{"formula": "MoNi3/BP(110)", "xc": "ML-DFT (r2SCAN)", "areal energy density of the interface [J/m^2]": 1.48}
{"formula": "amorphous Ba66Al34 oxide", "xc": "ML-r2SCAN+rVV10", "remark": "a learned potential made the glass", "density [g/cm³]": 4.93}